Neural-network predictions for materials that may not exist (not calculations)

Crystal, Symmetry, Case, Functional, Remark, Result
P63/mmc AuSn(10-10) on F-43m CdSe(100), -, -, ML-r2SCAN+rVV10 with HSE06 band edges, this method failed a lab check, electron barrier 0.1 eV
orthorhombic Ba3Ge5, "Fdd2, no. 43", (0 1 0) surface plane, ML-r2SCAN+rVV10, -, surface energy 0.6 J/m²
cubic Zn6Si5O16, "I-43m, no. 217", -, ML-r2SCANh, -, electronic permittivity 2.7
hexagonal ScAgGa, "P6_3/mmc, no. 194", (10-12) surface plane, ML-r²SCAN, -, work function 3.8 eV
InSb(110) [F-43m]/CoSi2(110) [Fm-3m] interface, -, -, ML-r2SCAN+rVV10, this method failed a lab check, work of separation 1.5 J/m²
Hf0.61La0.32Zr0.07O1.84 glass, -, -, ML-r2SCAN+rVV10, a learned potential made the glass, Young's modulus 118 GPa
MgNb2O6, Pbcn, Nb on Mg's site, ML-DD-RSH-CAM, further charges may be stable, transition level above valence band (+1/0) 5.0 eV
triclinic SbB3S6, "P-1, no. 2", -, ML-r2SCAN+rVV10, -, formation energy -0.4 eV per atom
amorphous Si56Te27Ti10Ba7 oxide, -, -, ML-r2SCAN+rVV10, a learned potential made the glass, density 3.6 g/cm³
rhombohedral KSnP, "R3m, no. 160", (01-18) surface plane, ML-r2SCAN+rVV10, -, ionization potential 3.2 eV
Si0.52La0.34Mg0.14O1.69 glass, -, -, ML-r2SCAN with HSE06's shift, a learned potential made the glass; this method failed a lab check, predicted Tauc gap 6.4 eV
Tl2Pt(CO)4, P21/c, -, ML-r²SCAN, -, shear modulus 5 GPa
monoclinic Sn3Cd2Bi, "P2/c, no. 13", -, ML-r²SCAN, -, formation energy 0.1 eV per atom
rhombohedral Yb(OH)3, "R-3, no. 148", -, ML-r²SCAN, -, static dielectric constant 11
monoclinic BaBiGaO4, "P2_1/m, no. 11", at a temperature of 300 K, ML-r²SCAN, -, isotopically pure lattice thermal conductivity 1.3 W/(m K)
PtCoO2(01-12) [R-3m]/SiO2(101) [I-42d] interface, -, -, ML-r2SCAN+rVV10, this method failed a lab check, work of separation 2.0 J/m²
Ta0.45Ti0.33Te0.22O2.23 glass, -, -, ML-r²SCAN, a learned potential made the glass, static dielectric constant 22
LaInO3/SrTi0.5Sn0.5O3 heterostructure grown on Sr0.5Ca0.5TiO3(001), -, -, an ML model of a dielectric-dependent hybrid with spin–orbit coupling, this method failed a lab check, hole barrier from the first layer into the second 0.7 eV
Ba4Y2Ga2Ag10S15, P21, K on Ba's site, ML-HSE06, further charges may be stable, transition level above valence band (0/-1) 0.0 eV
HfSc2Sb3PdRuPt3, Immm, -, ML-r2SCAN+rVV10, -, shear modulus 53 GPa
Se0.88Sn0.12 glass, -, -, ML-r2SCAN+rVV10, a learned potential made the glass, formation energy 0.0 eV/atom
Na3K3Sc2F12, Ia-3d, at 300 K, ML-r²SCAN, -, isotopically pure lattice thermal conductivity 1.1 W/(m K)
tetragonal BaLaRhPd, "I-4m2, no. 119", -, ML-r2SCAN+rVV10, -, predicted band gap 0.0 eV
orthorhombic LaNiSn, "Pnma, no. 62", -, ML-r2SCAN+rVV10, -, bulk modulus 81 GPa